Estimated by a model fitted to DFT

Formula  System  Functional  Remark  Result
alpha-Al2O3  nearest-neighbour pair of the Re_Al substitutional defect and Ge at a site normally held by Al  ML-HSE06  shallow levels aren't counted  ε(+2/+1) above the valence band maximum 4.18 eV
m-HfO2  copper interstitial beside an oxygen vacancy  ML-HSE06  shallow levels aren't counted  E(+4/+3) − E_VBM 1.53 eV
α-quartz SiO2  nearest-neighbour configuration of one Na atom in an interstitial position and interstitial O  ML-HSE06  shallow levels aren't counted  0/-1 ionization level above the VBM 3.26 eV
2H-AlN  O_N-Sb_Al pair  ML-HSE06  shallow levels aren't counted  +1/-1 ionization level above the VBM 4.44 eV